{"compound": "monoclinic W2Si3O12", "space_group": "C2/c", "method": "ML-r²SCAN", "hole mass (along c) [m_e]": 3.5}
{"compound": "tetragonal Al2Ga3CoCu6Ag3", "space_group": "P4/mmm", "method": "ML-r²SCAN", "Debye temperature [K]": 305}
{"compound": "orthorhombic Y2RhPt5", "space_group": "Pbam", "method": "ML-r²SCAN", "Poisson ratio": 0.316}
{"compound": "orthorhombic YbCuAl2", "space_group": "Cmcm", "method": "ML-r²SCAN", "highest plasma frequency [eV]": 4.42}
{"compound": "orthorhombic K6LaTi3Zn3As9", "space_group": "Pnma", "method": "ML-r2SCAN+rVV10 and r2SCAN", "hole polaron binding [meV]": 33}
{"compound": "tetragonal LaMgGa2Al4", "space_group": "P4/mmm", "method": "ML-r²SCAN", "width of hyperbolic range [eV]": 0.000}
{"compound": "Ti2ZrTe6", "space_group": "C2/m", "method": "ML-r2SCAN+rVV10", "widest phonon gap [cm-1]": 11}
{"compound": "CoAs4O12", "space_group": "P21", "method": "ML-r2SCAN+U shifted to the HSE06 gap", "birefringence at 589 nm": 0.28}
{"compound": "rhombohedral AgCoO3(0001)", "space_group": "R-3", "system": "from the bulk band edges", "method": "ML-r2SCAN+U", "electron affinity [eV]": 4.69}
{"compound": "orthorhombic Mn2CoSi3", "space_group": "P212121", "method": "ML-r²SCAN", "reflectance (633 nm) [%]": 48.4}
{"compound": "Pb2GaTaO6", "space_group": "R3", "system": "Tl on Pb's site", "method": "ML-r2SCAN, against HSE06's band edges", "defect's deepest level, from the nearer band edge [eV]": 0.95}
{"compound": "orthorhombic BaAg2GeSe4", "space_group": "I222", "method": "ML-HSE", "estimated least direct gap with spin-orbit coupling [eV]": 0.95}